Formula & Symmetry & Functional & Interband ε2 (5 eV) \\
\hline
IrNi₂Cr & No. 123 & ML-r²SCAN & 6.0 \\
InRhY₄ & No. 216 & ML-r²SCAN & 6.5 \\
Zn₂Mg₂Sr & No. 129 & ML-r²SCAN & 2.5 \\
LaHf4Sc3Cu3Ir5 & P4/mmm & ML-r²SCAN & 13 \\
Zn₃Pt₄ScSr₂ & No. 115 & ML-r²SCAN & 5.7 \\
ScY₄Sb₅ & No. 65 & ML-r²SCAN+rVV10 & 9 \\
Y2Zr3Ge5 & Ibam & ML-r²SCAN & 11 \\
AlZrHf & No. 194 & ML-r²SCAN & 8.0 \\
Mg₆Ti₇ZnGe₇Pt₄₀ & No. 123 & ML-r²SCAN & 7.5 \\
Zr₄Y₂Sr₈GeTe₁₅ & No. 98 & ML-r²SCAN+rVV10 & 9 \\
MgCa₂Ge₅ & No. 55 & ML-r²SCAN & 5.9 \\
Sn₂NbTi₅ & No. 139 & ML-r²SCAN & 9 \\
AuIrTiZr & No. 216 & ML-r²SCAN & 12 \\
NiHfTeSe & No. 8 & ML-r²SCAN & 9 \\
NiZrAs & No. 139 & ML-r²SCAN & 10 \\
Au₂Ag₃Cu₁₀Al₅Mg₁₅ & No. 35 & ML-r²SCAN & 2.9 \\
La2TiPt4Ga3 & P2 & ML-r²SCAN & 9 \\
Y₂MgAlSi₂Rh₆ & No. 65 & ML-r²SCAN & 6.7 \\
Nb₃Zn₃Ba & No. 176 & ML-r²SCAN+rVV10 & 6.8 \\
Zn₅MgCa₆ & No. 65 & ML-r²SCAN & 3.5 \\
Pt₄In₃MgSr₈ & No. 164 & ML-r²SCAN & 3.9 \\
Ga₆AgMg & No. 123 & ML-r²SCAN & 2.3 \\
PtLaSr & No. 63 & ML-r²SCAN+rVV10 & 6.1 \\
BaIn2Sn2 & P-3m1 & ML-r²SCAN & 4.8 \\